However they are worded, all statements below give machine-learned estimates of the named method's results, not calculations or measurements. Some random noise has been added.

The table lists the surrogate r2SCAN best-site segregation energy (interface minus semiconductor interior) for Be occupying one Si site where Cr3Si (A15) meets Si(001) (remark: an idealized interface) as -2.78 eV.
Surrogate r2SCAN predicts the segregation energy (negative when the best interface site is more stable than a site inside the semiconductor) for interstitial F in the interfacial region of Cr/Si(001) (remark: an idealized interface) to be -1.5 eV.
The surrogate HSE06 functional places the trapping energy (energy released when the neutral cluster binds one more neutral interstitial) for Fe at an interstitial site bound to a complex of one vacancy and two Al on adjoining lattice sites in silicon at 3.0 eV.
For the pairing energy (isolated neutral defects minus neutral pair, positive if bound) of the nearest-neighbour pair of S at a site normally held by Ge and a single Au interstitial in germanium, surrogate HSE06 yields 1.6 eV.
For the dopant segregation energy of In occupying one Ge site at the buried interface of LaPb3-covered Ge(001) (remark: an idealized interface), surrogate r2SCAN yields -1.06 eV.
The surrogate r2SCAN bulk-to-interface transfer energy (dopant energy at the best interface site minus that in the semiconductor) for an extra Nb atom between lattice sites sitting between the amorphous Al0.8Y0.2O1.5 film and the Ge(001) surface (remark: an idealized interface; a learned potential made the glass) is -2.9 eV.
Applied to one F atom in an interstitial position located at the SiGe(110)/TaB2 boundary (remark: an idealized interface), surrogate r2SCAN gives the segregation energy (minimum dopant energy over interface sites minus its energy within the semiconductor) as -0.73 eV.
The value we adopt for the surrogate HSE06 trapping energy (energy released when the neutral cluster binds one more neutral interstitial) of an interstitial Ti atom held at the Al2V cluster in germanium is about 2.52 eV.
[surrogate HSE06] The defect binding energy (pair and separate parts all uncharged, positive means bound) for Ge (Fd-3m) containing an interstitial Ta atom and a single Pt atom replacing Ge as nearest neighbours is 2.0 eV.
For the total binding energy (energy released on assembling the neutral cluster from isolated neutral defects) of the Zn3SeV complex in Si (Fd-3m), surrogate HSE06 yields 8.3 eV.
This section concerns a layer of W(110) on a substrate of Mo-ended CuAl2-type Mo2B(001) with C at an areal density of 6.5 nm^-2 sandwiched between them (remark: not checked against measurements), whose work of separation (relaxed separated slabs minus the joined interface, per unit area, with the impurity on its preferred side) in surrogate r2SCAN is 4.7 J/m².
For a complex of the Hf-on-Zn substitution and one Mo atom in an interstitial position at nearest-neighbour separation in ZnTe (F-43m), we find the surrogate HSE06 binding energy (energy released when two neutral defects form a neutral pair) to be 1.43 eV.
Evaluating the neutral-pair binding energy (positive when the pair is more stable than its separate neutral parts) for germanium with the B interstitial sitting right next to Pd occupying one Ge site with surrogate HSE06 gives 2.8 eV.
What does surrogate r2SCAN give for the segregation energy per atom (most stable interface position minus a position inside the semiconductor) of the Be_Ge substitutional defect at the interface that Ge(001) forms with Lu3Si5 (remark: an idealized interface)? -1.1 eV.
With the surrogate HSE06 functional, the association energy (energy released on pairing, with all species neutral) for a single C interstitial adjacent to Na occupying one Ge site in germanium works out to about 3.1 eV.
The surrogate r2SCAN number for the interfacial segregation energy (energy at the preferred interface site, taking the semiconductor interior as zero) of a single C atom replacing Si sitting between the LuSi film and the SiGe(001) surface (remark: an idealized interface) is 0.0 eV.
